Estimates from a network trained on simulations for real and hypothetical materials (not simulated directly)

Ga2V3Tl3P3S17 (C2/m) by ML-r²SCAN → static permittivity 15.7
SrBi2O3(TeO3) (R3) by ML-r²SCAN → static permittivity 24.4
double perovskite WMgGdNaO6 by ML-r²SCAN+U → static permittivity 17.0
Na2Se2O7 (Imma) by ML-r²SCANh → static permittivity 7.1
C6H14Cl3N2NaO8 (P-1) by ML-r²SCAN and r²SCAN+rVV10 → static permittivity 4.68
CoCa2Ge2O7 (P-42_1m) by ML-r²SCAN+U, with HSE06's ε∞ → static permittivity 10.5
strontium magnesium tungsten oxide (Sr2MgWO6) (R3) by ML-HSE → static permittivity 21.2
TlSmS2 (P63/mmc) by ML-r²SCAN → static permittivity 23.1
SnAu2BaSeS3 (P1) by ML-r²SCAN and r²SCAN+rVV10 → static permittivity 12.3
RbSH (P2_1/m) by ML-r²SCAN → static permittivity 6.06
yttrium gallium tungsten oxide (Y11GaW12O48) (Pnma) by ML-r²SCAN+U, with HSE06's ε∞ → static permittivity 20.0
SnCrTe4S4F4 (C222_1) by ML-r²SCAN+rVV10 and HSE06 → static permittivity 16.6
MnLaSeO6 (C2/c) by ML-r²SCAN+U and HSE06 → static permittivity 15.2
neodymium iron gallium sulfide (Nd3FeGaS7) (P6_3) by ML-r²SCAN → static permittivity 17.9
UH8C14O6 (Fmm2) by ML-r²SCANh → static permittivity 4.51
copper cadmium oxide (Cu2CdO4) (I4_1/a) by ML-r²SCAN → static permittivity 13.5